Within ML-r2SCAN, K2Hf4Ti2O13 (C2/m) is found to have a c-axis hole mass m$_h$,c of 8.8 m_e.

Rh$_4$V$_3$W$_3$ (Pmn2$_1$, No. 31) was studied in ML-r2SCAN, where its real permittivity ε′ at 633 nm equals 1.2.

BaLaO$_6$Pu (P-31c, No. 163) was studied in ML-r2SCAN, where its conduction-band effective mass parallel to the ab plane equals 20.3 m_e.

Within ML-r2SCAN, Ba$_2$Rh$_4$Sb$_3$Sn (P-4m2, No. 115) is found to have an rms Fermi velocity ⟨v_F²⟩^(1/2) of 4.33 ×10⁵ m/s.

Within ML-r2SCAN, Al$_4$Cu$_{15}$Nb (P4/mmm, No. 123) is found to have an ω$_p$,min of 3.33 eV.

C$_{15}$H$_{13}$NO$_7$S (P-1, No. 2) was studied in ML-r2SCAN, where its r2SCAN band gap without spin-orbit coupling equals 2.29 eV.

In48Co3Te8Pt21 (Cmm2) was studied in ML-r2SCAN, where its ε$_2$^inter(1.5 eV) equals 25.4.

AgMgO$_7$P$_2$ (C2, No. 5) (at 300 K) was studied in ML-r2SCAN, where its 50% quantile of the κ$_L$-weighted phonon frequency distribution equals 70.3 cm⁻¹.

AlBaHSi (P3m1, No. 156) was studied in ML-r2SCAN, where its E$_b$ (hole polaron) equals 19.5 meV.

Within ML-r²SCAN+rVV10 shifted to the HSE06 gap, C$_8$H$_5$NiS$_3$I$_2$ (P2$_1$, No. 4) is found to have a real refractive index (589 nm) of 2.29.

AsHO$_5$Zn$_2$ (P-1, No. 2) was studied in ML-r2SCAN, where its polaron-renormalized electron effective mass equals 0.52 m_e.

Br$_\text{Se}$ in Se$_3$Zr (P2$_1$/m, No. 11) was studied in ML-HSE06 (remark: further charges may be stable), where its donor level (+/0) below E$_c$ equals 0.03 eV.